Rough figures, taken from calculations and perturbed at random

At the approximate HSE06 level, a complex of scandium replacing a hafnium atom and an extra, interstitial lithium atom in monoclinic HfO2 (P21/c) shows a (+1/0) level measured from the valence band maximum of 0.51 eV.
At the approximate HSE06 level, the 1NN complex of the C_i defect with a single Te atom replacing Si in silicon (remark: the host may rearrange around Te_Si–C_i(+1)) shows a +2/+1 level relative to the VBM of 0.54 eV.
At the approximate HSE06 level, a Ca atom occupying a Ga site beside an As atom occupying a N site in wurtzite GaN (remark: As_N–Ca_Ga can rearrange into a lower defect) shows a thermodynamic charge transition level (+1/0) from the valence band of 0.81 eV.
According to approximate HSE06, the Cu-on-Ga substitution as a nearest neighbour of Zn on the Ga sublattice in zinc-blende GaAs has a -1/-2 level relative to the VBM of 0.65 eV.
At the approximate HSE06 level, the V_O defect as a nearest neighbour of the Al monovacancy in alpha-Al2O3 (R-3c) shows a ε(-1/-2) above the valence band maximum of 4.77 eV.
At the approximate HSE06 level, W at a Hf site paired with an O_i interstitial in Hf0.5Zr0.5O2 in hafnia's polar orthorhombic form, with Hf and Zr in alternate (001) planes shows a ε(0/-1) − E_V of 3.59 eV.
At the approximate HSE06 level, Sc substituting for Mg adjacent to Li on the Mg sublattice in MgO (Fm-3m) (remark: at or just beyond a band edge in HSE06) shows a ε(0/-1) above the valence band maximum of 6.67 eV.
According to approximate HSE06, the Si-on-C substitution directly beside a vacancy left by a missing C atom in diamond has a thermodynamic +1/0 level above the valence band of 0.29 eV.
At the approximate HSE06 level, the Hf_Si substitutional defect paired with one N atom in place of a host O atom at nearest-neighbour distance in α-quartz SiO2 (P3221) (remark: the host may rearrange around Hf_Si–N_O(+4); Hf_Si–N_O(+4) may not be converged; Hf_Si–N_O(+3) may not be converged) shows a +4/+3 level relative to the VBM of -0.08 eV.